- (0 1 0) K4CuAgAs2 surface (space group C2/m): ML-r²SCAN r²SCAN adsorption energy of H 0.40 eV
- YRu2Ge2 (space group I4/mmm), (103) surface: ML-r²SCAN r²SCAN adsorption energy of H -0.59 eV
- Y2NbRu3 (space group Cmmm), (131) surface: an ML model of the study of adsorption in HSE06 (starting from r2SCAN's structures) HSE06 adsorption energy of H -1.22 eV
- (3 2 1) Ga4Pt5Al4 surface (space group I4/m): ML-r²SCAN r²SCAN adsorption energy of F -1.66 eV
- (1 1 4) Hf12Mg7ZrN4 surface (space group I-42d): ML-RPBE DFT-RPBE adsorption energy E_ads of N -2.94 eV
- Co3Al4 (space group R-3m), (10-14) surface: ML-r²SCAN r²SCAN adsorption energy of F -1.55 eV
- (3 3 1) TiNbRu2 surface (space group Fm-3m): an ML model of the study of adsorption in HSE06+D4 (starting from r2SCAN's structures) oxygen adsorption energy E_ads at the HSE06-D4 level -2.24 eV
- (1 0 0) cesium monoantimonide surface (space group P2_1/c): ML-RPBE DFT-RPBE adsorption energy E_ads of O 0.41 eV